# Surrogate-model predictions for possibly hypothetical materials (not simulated directly)

[ML-r2SCAN] La3LiSn3Ge2 in P-62m: estimated band gap = 0.00 eV
[ML-r²SCAN+U] MnSbO2(PO4) in Pbcn: formation energy = -2.10 eV per atom
[ML-r²SCAN+rVV10] Ag2AlInSe4 in I-4: shear modulus = 13.6 GPa
[ML-r²SCAN+rVV10 with HSE06 band edges] cubic CdSe (110) on top of XeF2 (110): valence offset (film less substrate) = 2.15 eV
[ML-r2SCAN] Bi2Nb4Te in I4/mcm: estimated band gap = 0.00 eV
[an ML model of the study of adsorption in HSE06+D4 (starting from r²SCAN's structures)] Se19Ti20 in P1, (110) facet: adsorption energy of H by HSE06+D4 = -1.42 eV
[ML-HSE06 + SOC] In0.5625Ga0.4375P/In0.9375Al0.0625P on GaAs0.375Sb0.625(110) (remark: this method failed a lab check): electron barrier from the first layer into the second = 0.11 eV
[ML-r2SCAN] Bi3C4Cr2Sc4Ti3 in Pmn21: plasma frequency = 1.96 eV
[ML-r²SCAN+rVV10] K2SnICl5 in I4mm: electron effective mass = 0.47 electron masses
[ML-r2SCAN] BiO6SbSr2 in C2/m: electron effective mass = 0.49 electron masses
[ML-r2SCAN] Bi2HfPd2Zr in Pm: electron effective mass = 0.59 electron masses
[ML-r²SCAN with HSE06's shift] a-Ta76B11Se13 (remark: a learned potential made the glass; this method failed a lab check): estimated Tauc gap = 2.83 eV
[ML-r²SCAN with HSE06 band edges] PdTe/ZnO (10-10) interface (remark: this method failed a lab check): electron barrier = 0.54 eV
[ML-r²SCAN+rVV10] a-Sn0.78Sc0.19Zr0.03O0.993N0.608 (remark: a learned potential made the glass): Young's modulus = 123 GPa
[ML-HSE06] TlYTe2 in R-3m: estimated band gap = 0.99 eV
[ML-HSE06 + SOC] GaAsP (P fraction 0.0625)/InGaAs (In fraction 0.5625) grown on In0.375Ga0.625P(001) (remark: this method failed a lab check): electron barrier from the first layer into the second = -0.45 eV